Estimates, from a fitted model

# ML-estimated bandgap [electronvolts]; ML-estimated Young's modulus [GPa]
La2MnZnO6: 2.0 161
As0.2P0.8I3: 2.1 13.8
Pb0.9Fe0.1I2: 2.3 18.7
Ca6V2NiSe3O21: 2.9 91
Cd3Ag2Se4S12: 2.1 33.3
Li2Cd0.8Mg0.2GeSe4: 2.2 39.7
Mg6PtO8 (Fm-3m): 3.2 240
P4HN7: 5.0 176
Li1.8In2SiAu0.2Se6: 2.3 40.7
KAgCaO2: 3.0 64
Cu0.92Ag0.08AuS3: 1.1 52
SrHf0.92Ti0.08O3: 5.0 239
InGaAg2O4: 2.2 108
Er2SnS5: 1.5 97
AgPbBr1.81Cl1.19: 2.9 23.1
Y9Ta3Mn2O28: 1.9 168
BaGa2Te4: 1.4 36.7
Ba3Er2(PO4)4: 6.9 97
Sn2SeO0.8S2.2 (P-3m1): 1.8 52
CrRe3C14I2O14: 2.6 25.9
Ag2GeSe4Sr: 1.4 39.7
Fe0.99V0.01N0.85O0.12 (Fm-3m): 0.71 182
La0.6Y0.4H3: 2.2 110
Pd0.1Ti0.9Br4: 2.1 11.9
CsIn2B2N3O14: 4.0 39.6
Cs2NaFeBF9: 4.0 34.7
Ir3BrO4: 1.6 126
Co0.06Pt0.94As2: 0.53 219
EuFeO4: 1.5 152
Cu0.532Au0.133Ga0.635Ge0.36S2: 2.2 73
Cs3Y2I8.7Br0.3: 3.6 17.3
LuScSe3: 1.5 80